Approximate values from a learned model for materials that may not exist

| Formula | Symmetry | Case | Method | Remark | (+1/0) thermodynamic transition level above the valence band edge [eV] |
|---|---|---|---|---|---|
| zirconium dioxide | No. 14 | vanadium incorporated on the zirconium sublattice | ML-PBE0 | further charges may be stable | 1.75 |
| GaAl3Sb4 | P-43m | Si on Ga's site | ML-r²SCAN+rVV10 with HSE06 band edges | further charges may be stable | 1.10 |